ML estimates for possibly hypothetical materials (not calculations).

| crystal | space group | method | DOS at the Fermi level [per eV per atom] |
|---|---|---|---|
| IrRhTaMg | No. 216 | ML-r²SCAN | 0.70 |